Machine-learning estimates for known or invented materials (not simulated directly).

Formula & Symmetry & Functional & Estimated electronic band gap [eV] \\
\hline
CuInSnSe$_{4}$ & Imma, No. 74 & ML-HSE06 hybrid DFT & 0.48 \\